* La2CuO4 in I4/mmm: ML-PBEsol+U static permittivity 24.0
* Ca3SbP in P21/c: ML-r2SCAN and r2SCAN+rVV10 static permittivity 17.4
* KScSeS in R3m: ML-r2SCAN meta-GGA static permittivity 13.2
* Tb3VSnO7 (terbium vanadium tin oxide) in P63: ML-r2SCAN meta-GGA static permittivity 19.3
* LiMnFeO4 (lithium manganese iron oxide) in Imma: ML-r2SCAN meta-GGA static permittivity 14.5
* Na2AlSn(PO4)3 in Cc: ML-PBE0 static permittivity 7.7
* VCoCuF5 in Pm: ML-r2SCAN+U and HSE06 static permittivity 6.03
* K2NiF4 (potassium nickel fluoride) in Amm2: ML-r2SCAN meta-GGA static permittivity 5.97
* PtCrF6 (platinum chromium fluoride) in P-1: ML-r2SCAN and HSE06 static permittivity 5.42
* AuAlS2 in P3m1: ML-r2SCAN and r2SCAN+rVV10 static permittivity 11.1
* BaMg2(AsO4)2 in R-3: ML-HSE06 hybrid DFT static permittivity 10.2
* BaNd2S4 (barium neodymium sulfide) in I-42d: ML-r2SCAN and r2SCAN+rVV10 static permittivity 18.9
* ordered Ba0.5Sr0.5Ni2V2O8 in I-4c2: ML-r2SCAN+U and HSE06 static permittivity 11.0
* MnSiN2 in Pna21: ML-r2SCAN and HSE06 static permittivity 9.9
* PrDyB2S6 in Pna21: ML-r2SCAN meta-GGA static permittivity 13.1
* MgBeS2 in Pca21: ML-r2SCANh static permittivity 7.1
* RbCuZnS2 in Cmme: ML-r2SCAN meta-GGA static permittivity 8.7
* PbHf2O6 in P321: ML-r2SCAN and HSE06 static permittivity 21.7
* MnUO4 in Cmmm: ML-r2SCAN+U, with HSE06's ε∞ static permittivity 17.3
* Ho3BiO4Se3 in Amm2: ML-r2SCAN meta-GGA static permittivity 43.6
* LiMoO3F in P21/m: ML-r2SCAN meta-GGA static permittivity 11.9
* Ca2Nd4Cu3HgO11 in C2: ML-r2SCAN and HSE06 static permittivity 19.7
* Sr2Cu2ClF7 in I4/mcm: ML-PBEsol+U static permittivity 10.0
* MoO3 (molybdenum oxide) in P21/c: ML-r2SCAN+U static permittivity 42.3
* Sr2CrGeO6 in I4/m: ML-r2SCAN+U and HSE06 static permittivity 31.1
* Al2Co4Ge3Au6S16 in P-1: ML-r2SCAN and PBEsol+U static permittivity 11.2
* wadeite (K2ZrSi3O9): ML-r2SCAN meta-GGA static permittivity 8.0
* RaZrGe3O9 in P-6c2: ML-r2SCAN meta-GGA static permittivity 9.9
* CsLaTe2 (cesium lanthanum telluride) in R-3m: ML-r2SCAN and r2SCAN+rVV10 static permittivity 11.8
* ZnAl2TiN4 (zinc aluminum titanium nitride) in Pmn21: ML-r2SCAN meta-GGA static permittivity 11.3
* K2NaAsO4 in P21/m: ML-r2SCAN meta-GGA static permittivity 7.3
* Ba3AsP in P21/c: ML-r2SCAN and r2SCAN+rVV10 static permittivity 21.3